Surrogate-model predictions

Calculations on the first-neighbour pair formed by an interstitial N atom and N at a site normally held by Te in zinc-blende CdTe (F-43m) with ML-estimated HSE06 (remark: shallow levels aren't counted) yield a CBM-referenced depth of ε(0/-2) of 0.37 eV. Calculations on the Sb vacancy immediately neighbouring the Li interstitial in zinc-blende GaSb with surrogate HSE06 yield a binding energy (positive if they attract) (v_Sb(-1) + Li_i(+1) + e⁻ → v_Sb–Li_i(-1)) of 0.91 eV.